## ErMn2Ge2 (001) (I4/mmm, no. 139)
ML-r²SCAN results
N adsorption energy (r2SCAN): -0.95 eV